Estimates, from a fitted model

# ML-estimated fundamental gap [eV]; ML-estimated volume per atom [Å³]; ML-estimated bulk modulus [GPa]
Bi<sub>4</sub>Cd<sub>0.7</sub>Se<sub>7</sub>Zn<sub>0.3</sub> = 0.65 27.8 45
Li5Al0.99In0.01Se4 = 3.66 19.69 36
Li0.54Cu1.46ZnSnS4 = 1.67 20.2 63
TmZn3P3 (P63/mmc) = 0.87 19.25 76
GeS<sub>0.81</sub>Se<sub>1.19</sub> = 2.55 26.8 18
Li<sub>2</sub>Ga<sub>2</sub>GeSe<sub>6</sub> (No. 9) = 2.60 24.0 33
CsInSe<sub>0.08</sub>Te<sub>1.92</sub> = 1.93 42.0 14
Rb<sub>0.11</sub>Cs<sub>0.89</sub>PbI<sub>3</sub> = 1.85 45.8 12
V2PbSe6 = 0.52 22.8 43
La<sub>1.32</sub>Ti<sub>0.68</sub>O<sub>2.28</sub>N<sub>0.66</sub> = 2.35 13.69 150
V<sub>4</sub>SiS<sub>8</sub> = 0.47 17.25 90
Bi<sub>0.7</sub>Nd<sub>1.3</sub>O<sub>3</sub> = 2.87 16.40 80
FeFSe = 1.53 16.41 54
Y<sub>0.796</sub>Eu<sub>0.005</sub>Sc<sub>0.1791</sub>B<sub>0.0199</sub>PO<sub>4</sub> = 7.28 12.03 140
Cu<sub>2</sub>Zn<sub>0.83</sub>Cd<sub>0.17</sub>GeS<sub>4</sub> (No. 82) = 2.12 18.96 80
K6Ta1.6Nb2.4S25 = 1.97 24.8 19
KIn<sub>5</sub>S<sub>8</sub> = 2.19 23.4 49
H<sub>2</sub>C<sub>6</sub>SBr<sub>2</sub>Cl<sub>3</sub>O = 2.52 17.52 9
CdIn4P4Se = 1.31 26.0 64
CoMo2SeO10 = 2.27 13.77 55
Sr<sub>5</sub>Cr<sub>3</sub>BrO<sub>12</sub> = 1.71 15.85 69
LaKSnS<sub>4</sub> = 2.73 27.7 25
GaTe<sub>0.95</sub>S<sub>0.05</sub> = 1.65 29.6 32
Pt<sub>0.2</sub>Zn<sub>0.8</sub>S (No. 216) = 2.34 19.46 80